{"compound": "monoclinic HfSe₃(001)/rhombohedral Al₂O₃(0001) heterostructure, coincidence cell 2", "method": "ML-r2SCAN+rVV10 with HSE06 band edges", "valence band offset E_v(HfSe₃) − E_v(Al₂O₃) [eV]": 1.22}
{"compound": "α-BiTaO₄(010)/scheelite-type SrZnF₄(001) heterostructure", "method": "ML-r2SCAN+rVV10 with HSE06 band edges", "valence band offset E_v(BiTaO₄) − E_v(SrZnF₄) [eV]": 3.53}
{"compound": "trirutile Bi₂MgO₆(110)/rhombohedral NaHoS₂(0001) heterostructure", "method": "ML-r2SCAN+rVV10 with HSE06 band edges", "remark": "4f levels left out", "valence band offset E_v(Bi₂MgO₆) − E_v(NaHoS₂) [eV]": -1.42}
{"compound": "X₁-La₂SiO₅(100)/monoclinic ScAl₃N₄(010) [wurtzite (11-20)] heterostructure", "method": "ML-r2SCAN+rVV10 with HSE06 band edges", "valence band offset E_v(La₂SiO₅) − E_v(ScAl₃N₄) [eV]": -1.42}
{"compound": "orthorhombic BaZnOS(110)/cubic InP(110) heterostructure", "method": "ML-r2SCAN+rVV10 with HSE06 band edges", "valence band offset E_v(BaZnOS) − E_v(InP) [eV]": -0.39}
{"compound": "cubic CdS(111)A/tetragonal AgTaF₆(001) heterostructure", "method": "ML-r2SCAN+rVV10 with HSE06 band edges", "valence band offset E_v(CdS) − E_v(AgTaF₆) [eV]": 1.76}
{"compound": "P3121 GaPO4(10-12) on Imm2 SrSi6N8(100)", "method": "ML-r2SCAN+rVV10 with HSE06 band edges", "valence band offset E_v(GaPO₄) − E_v(SrSi₆N₈) [eV]": -2.43}
{"compound": "orthorhombic GeAsSe(001)/orthorhombic Ta₃N₅(110) heterostructure", "method": "ML-r2SCAN+rVV10 with HSE06 band edges", "valence band offset E_v(GeAsSe) − E_v(Ta₃N₅) [eV]": -0.28}
{"compound": "Pbcm PbO(100) on Pnma GeS(001)", "method": "ML-r2SCAN+rVV10 with HSE06 band edges", "valence band offset E_v(PbO) − E_v(GeS) [eV]": -0.54}
{"compound": "tetragonal Zn₃P₂(001)/cubic BaSnO₃(100) heterostructure, coincidence cell 2", "method": "ML-r2SCAN+rVV10 with HSE06 band edges", "valence band offset E_v(Zn₃P₂) − E_v(BaSnO₃) [eV]": 2.80}
{"compound": "orthorhombic TlI(010)/trigonal BaMg₂Bi₂(101̄1) heterostructure", "method": "ML-r2SCAN+rVV10 with HSE06 band edges", "valence band offset E_v(TlI) − E_v(BaMg₂Bi₂) [eV]": -2.09}
{"compound": "orthorhombic MoO₃(100)/rhombohedral Sb₂Te₂Se(0001) heterostructure", "method": "ML-r2SCAN+rVV10 with HSE06 band edges", "valence band offset E_v(MoO₃) − E_v(Sb₂Te₂Se) [eV]": -2.94}